At the ML-r2SCAN+rVV10 level, K2NaLi2AgSb2S8 [P-1] shows a hole mass of 2.53 m_e. At the ML-r2SCAN+U level, Sr2EuSc3O8 [P4/mmm] shows a hole mass of 2.96 m_e. According to ML-r2SCAN+rVV10, C11H16O3 [C222_1] has a hole mass of 9.6 m_e. At the ML-r2SCAN+rVV10 level, Rb2NaAlSb2 [Ibam] shows a hole mass of 1.15 m_e. According to ML-r2SCAN+rVV10, NaPuSn2Cl8 [P-1] has a hole mass of 17.6 m_e. According to ML-r2SCAN+rVV10, K3NaTe2 [Ibam] has a hole mass of 4.0 m_e. According to ML-r2SCAN+rVV10, without spin-orbit coupling, averaged at 300 K, over all directions, Cs3Pb2SnCl9 [P-3m1] has a mean hole mass of 0.34 mₑ. At the ML-DFT (r2SCAN) level, BaPt(BO3)2 [R-3] shows a hole mass of 2.75 m_e.